Machine-learning estimates, not calculations

elemental silicon (Si), C-Co pair (C_Si–Coᵢ)
functional: estimated HSE
remark: shallow levels aren't counted
(+/0) level relative to the valence band maximum: 0.9 eV

ZnTe (space group F-43m), Cl on Te's site next to Zr on Zn's site
functional: estimated HSE
binding energy of the complex for Fermi level at the valence band maximum (energy released on pairing): -0.47 eV

zinc-blende ZnS, Taᵢ diffusion, +5 charge state
functional: ML-r²SCAN
migration barrier: 2.16 eV

cubic diamond (carbon), Co-N pair (Co_C–N_C)
functional: ML-predicted HSE
binding energy of the complex for Fermi level at the conduction band minimum (energy released on pairing): 2.15 eV